Estimates, from a fitted model

# ML-estimated bandgap [electron volts]
TaTb3S7: 1.55
Ga0.7Al0.3S: 2.72
Hg3Ag2O4: 1.79
YLiSiSe4 (space group #40): 2.63
SnNiAl2N4: 2.13
CuAgSF: 1.36
Rb4Ge3Fe6O17: 2.36
GaAs0.96P0.04: 1.45
HoIn3S6: 1.19
Li3InMo0.2B1.8O6 (space group P21/c): 3.53
Cd3K2(SnS4)2: 2.49
FeC2O6: 2.87
BeSiAg2Se4: 2.77
TlInHg2Se4: 1.35
ZrP2Br5N3: 3.07
Sr4In0.75Ga0.25N3O: 1.68
Ba3Sn0.27Bi2.73Se8: 0.87
RuCu2Ba2S5: 0.68
BaTi0.99In0.01O3: 3.23
Cd0.9Ga0.1O: 2.65
Na0.4Li1.6O: 6.19
Rb2Sc3BiBr14: 3.02
P3H5SeN4Cl4O2: 4.38
AlLaSSe2: 2.51
AgAl5Te6S2: 2.25
Cu2Ga0.35Ge0.65O3: 2.03
K0.97AgH0.03CO3: 3.79
Cu2ZnSn0.4Ge0.6S4: 1.84
TaCu2LiSe4: 2.40
MnO0.5C1.5S2N2: 2.88
In1.99Cr0.01CuS3.5: 1.46
CoTi2As2O10: 2.44